These calculated values have been blurred a little, so none is exact

Crystal, Symmetry, System, Method, Remark, Result
Hf1 O4 Si1, "I41/amd, no. 141", defect pair of P substituting for Si and F substituting for O, approximate HSE06, some electrons of F_O–P_Si(-6) may be the host's own; F_O–P_Si(-6) may not be converged; the host may rearrange around F_O–P_Si(-6); the host may rearrange around F_O(-1); some electrons of P_Si(-5) may be the host's own; P_Si(-5) may not be converged, pairing energy (positive if bound) for (F_O-P_Si)[6-] formed from F_O[1-] + P_Si[5-] 1.33 eV
4H-SiC, -, defect pair of F at an interstitial site and N substituting for C, approximate HSE06, -, pairing energy (positive if bound) for neutral defects 3.96 eV
β-Ga2O3, -, defect pair of Ca substituting for Ga and Al substituting for Ga, approximate HSE06, -, pairing energy (positive if bound) for (Al_Ga-Ca_Ga)[1-] formed from Al_Ga[0] + Ca_Ga[1-] -0.36 eV
tetragonal SrTiO3, "I4/mcm, no. 140", defect pair of H at an interstitial site and a missing Sr atom, approximate HSE06, "sensitive to the host's soft mode; the perfect host can distort, which the reference lacks; the host may rearrange around v_Sr–H_i(+1); the host may rearrange around v_Sr(0)", pairing energy (positive if bound) for (v_Sr-H_i)[1+] formed from v_Sr[0] + H_i[1+] 0.45 eV